Surrogate-model predictions

{"formula": "Sc2O3", "sg": "Ia-3", "case": "+3 state of F(O) diffusing via V(O), bixbyite", "xc": "surrogate HSE06", "kinetic barrier to long-range diffusion [eV]": 1.04}
{"formula": "CdTe", "case": "Cr in interstitial configuration in charge state +3, zinc-blende", "xc": "ML-predicted r2SCAN", "activation energy for migration [eV]": 0.86}
{"formula": "SiC", "case": "substitutional Cr on the Si sublattice diffusing with a Si vacancy in the +3 charge state, 4H", "xc": "ML-estimated r2SCAN", "migration barrier [eV]": 5.2}
{"formula": "θ-Al2O3", "case": "Au_int in charge state +3", "xc": "ML-estimated HSE06", "rate-limiting migration barrier [eV]": 1.36}
{"formula": "C", "sg": "Fd-3m", "case": "Se migration by the interstitial mechanism, diamond-cubic, charge +1", "xc": "ML-r2SCAN", "migration enthalpy [eV]": 4.2}